Estimates, from a fitted model

# ML-estimated band-gap energy [electron-volts]; ML-estimated bulk modulus [gigapascals]; ML-estimated hardness [GPa]; ML-estimated thermal conductivity [W/m·K]
F-43m CeRu0.2Ni0.8Sb | 0.43 79 4.61 1.47
Hg0.75Au6.75As4Br6 | 1.7 30.6 1.06 0.451
Sc2Cu2S2O3 | 1.5 102 4.29 2.79
MgSi2(SN)2 | 4.3 83 7.9 7.5
Ho3Zn2GaAg4Te10 | 1.0 39.4 1.78 0.65
Be0.03In0.97Te0.03As0.97 | 0.54 59 3.73 8.2
Co0.11Sn0.89O2 | 3.5 211 11.2 22.5
F | 6.1 4.01 0.52 2.33